Machine-learning estimates, not calculations

| Compound | Theory | Work of separation [J/m²] |
|---|---|---|
| film of Hf$_3$AlN(010) (Cmcm) on Hf$_5$Ge$_3$(10$\bar{1}$0) (P6$_3$/mcm) | estimated r2SCAN+rVV10 | 4.13 |
| film of ScPt$_3$(100) (Pm$\bar{3}$m) on Ta(100) (Im$\bar{3}$m) | estimated r2SCAN+rVV10 | 5.21 |